Rough figures, taken from calculations and perturbed at random

α-quartz GeO2 (space group P3121), B on Ge's site by approximate hybrid DFT (HSE06) => (0/-) CTL above the VBM 1.89 eV